| Formula | Theory | Remark | Electron barrier [eV] |
|---|---|---|---|
| Al (110) [Fm-3m]/BaCu4S3 (011) [Cmcm] interface | ML-r2SCAN+rVV10 with HSE06 band edges | this method failed a lab check | 0.11 |
| Fm-3m Cu(100) on R-3m MgAl2Se4(0001) | ML-r2SCAN+rVV10 with HSE06 band edges | this method failed a lab check | 0.25 |